Note: every value here is a machine-learned estimate of the named method's result; none was calculated or measured. Some random noise has been added.

The surrogate HSE06 total association energy (energy released when the vacancy and all dopants come together, all species neutral) for the Se2As2V complex in Si (Fd-3m) is 9.2 eV.
Using surrogate HSE06, we find that the defect-pair binding energy for O at an interstitial site next to a single W interstitial in diamond (remark: all defects neutral) is 4.75 eV.
In this work, the defect-defect binding energy for a defect pair in Si (Fd-3m) with one Nb atom in place of a host Si atom next to Ba at a site normally held by Si (remark: all defects neutral) at the surrogate HSE06 level is about 3.3 eV.
Turning to a pair of adjacent defects in SiGe, ordered as zinc blende (the real alloy is random) comprising substitutional Zn on the Ge site and the Cu_i defect, the surrogate HSE06 pair stabilization energy (energy saved by combining two neutral defects into a neutral complex) amounts to 1.65 eV.
The surrogate r2SCAN+rVV10 data give the film-substrate work of separation (including relaxation, with the impurity remaining on the surface where it is more stable) for Sb(0001) on MnP-type NiSi(111) with S at 10.6 atoms per nm² trapped beneath the film (remark: this method has passed no lab check, and failed one on pairs that react) as 0.6 J/m².
Property: association energy (energy released on pairing, with all species neutral); system: B at a site normally held by Zn immediately neighbouring S occupying one Se site in zinc-blende ZnSe; surrogate HSE06 value: 0.61 eV.
Density functional theory with surrogate r2SCAN puts the best-site segregation energy for an extra W atom between lattice sites at the interface of Si(001) with an overlayer of YGe (remark: an idealized interface) at about -1.8 eV.
The surrogate HSE06 prediction for the binding energy (separated minus paired, all defects neutral) of Na occupying one Ge site paired with F on the Ge sublattice at nearest-neighbour distance in germanium is 3.17 eV.
